{"compound": "CaLaZnGe2", "space_group": "C2/m", "method": "ML-r2SCAN meta-GGA", "interband ε2 (5 eV)": 7.9}
{"compound": "Ba2Sr3Cu15Rh5", "space_group": "I-4m2", "method": "ML-r2SCAN meta-GGA", "interband ε2 (5 eV)": 4.7}
{"compound": "Mn3Ni4Zn", "space_group": "R-3m", "method": "ML-r2SCAN meta-GGA", "interband ε2 (5 eV)": 7.3}
{"compound": "Ti5Mn2Ga", "space_group": "I4/mmm", "method": "ML-r2SCAN meta-GGA", "interband ε2 (5 eV)": 8.2}
{"compound": "Sc2N2Ni", "space_group": "P4/mbm", "method": "ML-r2SCAN meta-GGA", "interband ε2 (5 eV)": 7.0}
{"compound": "Pa2Sc6C7", "space_group": "Fm-3m", "method": "ML-r2SCAN meta-GGA", "interband ε2 (5 eV)": 8.2}
{"compound": "Mg3AlGe2", "space_group": "Cmmm", "method": "ML-r2SCAN meta-GGA", "interband ε2 (5 eV)": 3.8}
{"compound": "Zr5Ti12Zn5W2", "space_group": "P-1", "method": "ML-r2SCAN meta-GGA", "interband ε2 (5 eV)": 8.0}
{"compound": "Ca12Mg2Ir3Rh", "space_group": "P-4m2", "method": "ML-r2SCAN meta-GGA", "interband ε2 (5 eV)": 3.0}
{"compound": "Rh2CrSi", "space_group": "I4/mmm", "method": "ML-r2SCAN meta-GGA", "interband ε2 (5 eV)": 9}
{"compound": "Al6Zn6Mo6Pd14W3", "space_group": "Cmcm", "method": "ML-r2SCAN meta-GGA", "interband ε2 (5 eV)": 8.3}
{"compound": "YCo4Zn2O", "space_group": "R-3m", "method": "ML-r2SCAN meta-GGA", "interband ε2 (5 eV)": 6.2}
{"compound": "Mg5Al12Ga10Ir8Pt15", "space_group": "Cmc2_1", "method": "ML-r2SCAN meta-GGA", "interband ε2 (5 eV)": 7.7}
{"compound": "ZrNb3B4", "space_group": "Pmm2", "method": "ML-r2SCAN meta-GGA", "interband ε2 (5 eV)": 13}
{"compound": "Ta3Nb2Mo", "space_group": "P21/m", "method": "ML-r2SCAN meta-GGA", "interband ε2 (5 eV)": 19}
{"compound": "Zr2Pd3Sn3", "space_group": "R32", "method": "ML-r2SCAN meta-GGA", "interband ε2 (5 eV)": 10}
{"compound": "YBi6Ga", "space_group": "C2/m", "method": "ML-r2SCAN meta-GGA", "interband ε2 (5 eV)": 5.1}
{"compound": "Sc3Hf3PdTe2", "space_group": "P-62m", "method": "ML-r2SCAN meta-GGA", "interband ε2 (5 eV)": 9}
{"compound": "Y8AlGa8Pd3", "space_group": "R-3m", "method": "ML-r2SCAN meta-GGA", "interband ε2 (5 eV)": 7.9}
{"compound": "Sr3Ag7Y2", "space_group": "R-3m", "method": "ML-r2SCAN meta-GGA", "interband ε2 (5 eV)": 4.1}
{"compound": "NdEuIn8Rh2", "space_group": "Cmcm", "method": "ML-r2SCAN meta-GGA", "interband ε2 (5 eV)": 6.7}
{"compound": "Ca2Sc2Bi2As", "space_group": "I4/mmm", "method": "ML-r2SCAN+rVV10", "interband ε2 (5 eV)": 7.1}
{"compound": "ordered YIn0.5Al0.5", "space_group": "Cmcm", "method": "ML-r2SCAN meta-GGA", "interband ε2 (5 eV)": 7.8}
{"compound": "Mn5Ag3", "space_group": "P4/mmm", "method": "ML-r2SCAN meta-GGA", "interband ε2 (5 eV)": 5.6}
{"compound": "Sr10In3Bi3P4", "space_group": "P2_1/m", "method": "ML-r2SCAN+rVV10", "interband ε2 (5 eV)": 6.7}
{"compound": "Li2La6Tl3HgPb4", "space_group": "P2_1/m", "method": "ML-r2SCAN meta-GGA", "interband ε2 (5 eV)": 7.0}
{"compound": "Ca4YZnCu12B2", "space_group": "Imm2", "method": "ML-r2SCAN meta-GGA", "interband ε2 (5 eV)": 4.9}
{"compound": "Cu3Co5", "space_group": "Cmmm", "method": "ML-r2SCAN meta-GGA", "interband ε2 (5 eV)": 5.2}
{"compound": "Sr2Ga3SnGe4", "space_group": "P-4m2", "method": "ML-r2SCAN meta-GGA", "interband ε2 (5 eV)": 6.3}
{"compound": "ScMg2Sn", "space_group": "Cmcm", "method": "ML-r2SCAN meta-GGA", "interband ε2 (5 eV)": 7.5}
{"compound": "Y2Cu3AgGe4", "space_group": "P-4m2", "method": "ML-r2SCAN meta-GGA", "interband ε2 (5 eV)": 8.2}
{"compound": "Pt3Al4C6", "space_group": "R3m", "method": "ML-r2SCAN meta-GGA", "interband ε2 (5 eV)": 8.1}